The numbers that follow are not calculations or measurements: all are machine-learned estimates of what the specified method would give. Some random noise has been added.

The predicted interfacial work of separation (both surfaces relaxed, impurity retained by the one that binds it more strongly) for the interface between magnesium(0001) and molybdenum diboride (101̄4) (rhombohedral molybdenum diboride type) containing a sheet density of 5.1e14 S atoms per cm² (remark: this method has passed no lab check, and failed one on pairs that react), using ML-r2SCAN+rVV10, is about 1.1 J m-2.
Evaluating the Eb (neutral pair from neutral constituents, positive if bound) for a Sb dopant on a Ge site adjacent to a Pt dopant on a Si site in zinc-blende SiGe (ordered alloy structure) with ML-HSE06 hybrid DFT gives about 1.5 eV.
The table lists the ML-r2SCAN meta-GGA work of separation (relaxed, with the impurity staying on whichever surface gives the lower energy) for the interface between rhenium(0001) and Ta-terminated ditantalum boride (001) (CuAl2 type) containing F at an areal density of 11.0 nm^-2 (remark: not checked against measurements) as about 0.71 J m-2.
Note that the ML-HSE06 hybrid DFT E$_{bind}$ (positive = bound) for neutral defects for a Ti–Nb defect pair (Ti$_\text{i}$–Nb$_\text{Ti}$) in anatase titanium(IV) oxide (I4$_1$/amd) is about -0.1 eV.
The ML-HSE06 hybrid DFT value of the binding energy (positive if they attract) (between neutral defects) for a pair made of Ag at the Si position and Fe at the Si position in zinc-blende Si₀.₅Ge₀.₅ (chemically ordered alloy) is 0.1 eV.
The dopant segregation energy (best interface site relative to the semiconductor interior, negative if the interface is preferred) that ML-r2SCAN meta-GGA assigns to H at an interstitial site where YGe meets SiGe(001) (remark: an idealized interface) is -1.6 eV.
If ML-HSE06 hybrid DFT is used for a single Nb interstitial bound to a dopant-vacancy complex of composition Ga4V in diamond-cubic Ge, the resulting attachment energy (one extra neutral interstitial joining a neutral cluster, positive if bound) is 2.60 eV.
Note on one Pt atom in an interstitial position at the buried interface of gadolinium-covered silicon(001) (remark: an idealized interface): bulk-to-interface transfer energy (dopant energy at the best interface site minus that in the semiconductor) with ML-r2SCAN meta-GGA is about -4.76 eV.
The ML-HSE06 hybrid DFT number for the pair binding energy for neutral pair from neutral constituents (energy cost of separating the pair) of a pair made of Y on a lattice site and Cl in an interstitial position in diamond cubic Si is 2.8 eV.
Question: For an iron–fluorine defect pair (Fe_{i}–F_{i}) in zinc-blende SiGe (chemically ordered alloy), what is the pairing energy (isolated defects minus complex) for neutral pair from neutral constituents in ML-HSE06 hybrid DFT? Answer: 1.0 eV.
For Ga on Si's site next to interstitial C in zinc-blende SiGe (F-43m, an ordered alloy), the pairing energy (> 0 is attractive) for neutral defects expected from ML-HSE06 hybrid DFT is 1.1 eV.
